Estimates for ideal, clean interfaces

With ML-predicted r2SCAN+rVV10, we obtain for NiAl(110)/Si2N2O(010) (remark: this method failed its lab check) a work of separation W_sep of 1.98 J/m².
With ML-predicted r2SCAN+rVV10, we obtain for cubic Ta(111) grown on orthorhombic Fe3C(010) a work of separation W_sep of 4.86 J/m².
With ML-predicted r2SCAN+rVV10, we obtain for cubic ZrO2(111) grown on cubic RuSi(110) a work of separation W_sep of 1.16 J/m².
Calculations on hexagonal BaAg5(0001) grown on tetragonal Pd4Se(100) with ML-predicted r2SCAN+rVV10 yield a work of separation W_sep of 2.86 J/m².
With ML-predicted r2SCAN+rVV10, we obtain for monoclinic TaAs2(20-1) grown on hexagonal PtSb(10-10) a work of separation W_sep of 1.15 J/m².
With ML-predicted r2SCAN+rVV10, we obtain for orthorhombic BaNb2O6(010) grown on rhombohedral GeTe(11-20) a work of separation W_sep of 0.55 J/m².
With ML-predicted r2SCAN+rVV10, we obtain for cubic GaAs(110) grown on cubic NdPdBi(110) a work of separation W_sep of 1.14 J/m².
With ML-predicted r2SCAN+rVV10, we obtain for cubic Nb(110) grown on orthorhombic Si2CN4(100) (remark: this method failed a lab check: work of separation) a work of separation W_sep of 2.49 J/m².